Compound & Space group & Theory & Remark & Result \\
\hline
La2Ta6TiAl3C6 & Pmm2 & ML-r2SCAN meta-GGA & - & room-temperature resistivity 37.4 μΩ·cm \\
Fe3(BO3)2 & Pnnm & ML-PBEsol+U & - & ε_inf 3.89 \\
a-Ti19.1La12.8Si3.5O64.5 & - & ML-r²SCAN with HSE06's shift & a learned potential made the glass; this method failed a lab check & predicted E_g (Tauc) 4.40 eV \\
β-Al0.75Ga1.25O3/β-Al1.25Ga0.75O3 on β-Al0.25Ga1.75O3(010) & - & an ML model of a dielectric-dependent hybrid with spin–orbit coupling & this method failed a lab check & barrier height for electrons going from β-Al0.75Ga1.25O3 to β-Al1.25Ga0.75O3 0.52 eV \\
NbTeAtO5 & Cmmm & ML-r2SCAN meta-GGA & - & predicted energy band gap 0.39 eV \\
single-layer WSSe (S side down) on a PdBi2 electrode & - & ML-r²SCAN+rVV10 & - & rigid work of separation 0.35 J/m² \\
Zn3Cr8Al & R3m & ML-r2SCAN meta-GGA & - & plasma energy ħω_p 2.12 eV \\
orthorhombic Bi2TeO6 (010) with an anti-ThCr2Si2-type Gd2BiO2 (001) overlayer & - & ML-r²SCAN+rVV10 with HSE06 band edges & this method failed a lab check; 4f levels left out & electron injection barrier 0.17 eV \\
RbTa3O8 & R-3m & ML-GGA-PBEsol & - & predicted energy band gap 3.41 eV \\
single-layer MoSi2N4 on a copper (110) electrode & - & ML-r²SCAN+rVV10 with HSE06 band edges & this method failed a lab check & electron injection barrier 0.00 eV \\
SrCaF4 & R-3m & ML-r2SCAN meta-GGA & - & effective mass of a hole (m*_h) 4.3 m_0 \\
β-In0.25Ga1.75O3/β-AlGaO3 on β-Al1.25In0.25Ga0.5O3(001) & - & an ML model of a dielectric-dependent hybrid with spin–orbit coupling & this method failed a lab check & barrier height for holes going from β-In0.25Ga1.75O3 to β-AlGaO3 0.15 eV \\